Machine-learning estimates, not calculations

[ML-estimated r2SCAN+rVV10] Fm-3m Pt(100) on I4/mmm La2O2Te(102) (remark: this method failed a lab check: work of separation): work of separation = 1.6 J/m²
[ML-estimated r2SCAN+rVV10] film of Nb5Se4 (100) [I4/m] on Mo5Ge3 (110) [I4/mcm]: work of separation = 1.6 J/m²
[ML-estimated r2SCAN+rVV10] film of MnIr (112) [P4/mmm] on ScS (100) [Fm-3m]: work of separation = 2.2 J/m²
[ML-estimated r2SCAN+rVV10] film of BaSe (100) [Fm-3m] on LuN (100) [Fm-3m]: work of separation = 0.5 J/m²
[ML-estimated r2SCAN+rVV10] Fm-3m ZrB12(100) on Im-3m K(100): work of separation = 1.4 J/m²
[ML-estimated r2SCAN+rVV10] film of CoSi (100) [P2_13] on Ca4As2O (001) [I4/mmm] (remark: this method failed a lab check: work of separation): work of separation = 1.9 J/m²
[ML-estimated r2SCAN+rVV10] film of Pt2Si (112) [I4/mmm] on Nb3Si2 (100) [P4/mbm]: work of separation = 3.6 J/m²
[ML-estimated r2SCAN+rVV10] P63/mmc Sr(10-10) on I4/mcm BaTe2(100) (remark: this method failed a lab check: work of separation): work of separation = 2.4 J/m²
[ML-estimated r2SCAN+rVV10] film of LaS (100) [Fm-3m] on AgAlS2 (101) [I-42d] (remark: this method failed a lab check: work of separation): work of separation = 1.1 J/m²
[ML-estimated r2SCAN+rVV10] film of PtSb (10-11) [P6_3/mmc] on CoPt (100) [P4/mmm]: work of separation = 2.9 J/m²
[ML-estimated r2SCAN+rVV10] film of Os (0001) [P6_3/mmc] on W2B (211) [I4/mcm]: work of separation = 5.9 J/m²
[ML-estimated r2SCAN+rVV10] Ce(001) on B-ended AlB2(0001) (aluminium diboride structure) (remark: this method has passed no lab check, and failed one on pairs that react): work of separation = 3.9 J/m²